# Estimates from a network trained on simulations for known or invented materials

Hf–AlGaN2(000-1) interface by ML-r²SCAN with HSE06 band edges (remark: this method failed a lab check) -> electron barrier 1.00 eV
Y2Ti4Si3N3 [C2/c] by ML-r2SCAN meta-GGA -> estimated band gap 0.00 eV
cesium tetrachloroaluminate [R-3m], Al antisite on the Cs site, growth conditions giving the lowest defect formation energy by ML-r²SCAN with HSE06 band edges (remark: further charges may be stable) -> formation energy with Fermi level in mid gap 2.15 eV
ScZr2Pd3 [P4/mmm] by ML-r2SCAN meta-GGA -> bulk modulus 134 GPa
ordered Ga0.5Al0.5N [Pna2_1], N vacancy (V_N) diffusion, ion charge: -3, path: the easiest by ML-r²SCAN on a learned potential's paths -> migration barrier 2.67 eV
SrPd2(111) with a Cu(111) overlayer by ML-r²SCAN+rVV10 (remark: this method failed a lab check) -> work of separation 2.19 J/m²
Rb3MnF5 [I4/mcm] by ML-r²SCAN+U+rVV10 -> mean electron effective mass 0.56 electron masses
ZrPt3 on SiGe(001) by ML-r²SCAN with HSE06 band edges (remark: this method failed a lab check) -> electron barrier 0.70 eV
ordered MgTe0.5S0.5 [P-4m2] by ML-HSE06+D3 -> formation energy -1.25 eV per atom
Fe3Pd [P4/mmm], (111) surface by ML-RPBE -> adsorption energy of N by RPBE -0.57 eV
Cd14SnSe16 [Cm] by ML-r²SCAN+rVV10 -> estimated band gap 0.74 eV
AlAs(110)/BeSe(110) heterostructure by ML-r²SCAN+rVV10 with HSE06 band edges -> valence offset (film less substrate) 0.79 eV
SrGeAs2 [P3_1] by ML-r2SCAN meta-GGA -> bulk modulus 44.9 GPa
Li5Cu3O6 [P-1], carriers: electrons by ML-HSE06 with spin-orbit coupling where it matters, over all directions -> mean electron effective mass 1.61 electron masses
V4Mn5Si(100) surface [P4/mmm] by an ML model of the study of adsorption in HSE06 (starting from r²SCAN's structures) -> adsorption energy of O by HSE06 -2.08 eV
ordered RhGe0.5Si0.5(120) surface [Pmn2_1] by ML-r2SCAN meta-GGA -> work function 4.71 eV